# Learned estimates of DFT results (not simulated directly)

With ML-RPBE, we obtain for ScZr<sub>2</sub>Ni(010) in Cmcm, No. 63 an adsorption energy of N by RPBE of -2.65 eV.
Calculations on the (21-31) surface of Pr2Mn3Ni9As7 in P-6 with ML-DFT (r2SCAN) yield an adsorption energy of H by r2SCAN of -0.86 eV.
With ML-DFT (r2SCAN), we obtain for HfMg<sub>2</sub>(11-20) in P6<sub>2</sub>22, No. 180 an adsorption energy of H2O by r2SCAN of -0.97 eV.
Calculations on Y<sub>5</sub>RuSb<sub>2</sub>(100) in Pnma, No. 62 with an ML model of the study of adsorption in HSE06 (starting from r2SCAN+rVV10's structures) yield an adsorption energy of O by HSE06 of -3.21 eV.
With ML-DFT (r2SCAN), we obtain for Zr<sub>2</sub>RuGa<sub>3</sub>(10-11) in P6<sub>3</sub>/mmc, No. 194 an adsorption energy of O by r2SCAN of -2.16 eV.
With ML-RPBE, we obtain for CaPdZn<sub>2</sub>(021) in Cmcm, No. 63 an adsorption energy of CH3 by RPBE of 0.81 eV.
With ML-RPBE, we obtain for Sc<sub>4</sub>Se<sub>2</sub>S(101) in Cmmm, No. 65 an adsorption energy of CO by RPBE of -2.57 eV.
Calculations on the (10-10) surface of Mg4Rh2SnGe in P-6m2 with an ML model of the study of adsorption in HSE06 (starting from r2SCAN+rVV10's structures) yield an adsorption energy of O by HSE06 of -0.59 eV.